Within ML-r2SCAN+rVV10, LiAg5Br2I4 (P1) is found to have an enthalpy of formation of -0.48 eV atom⁻¹.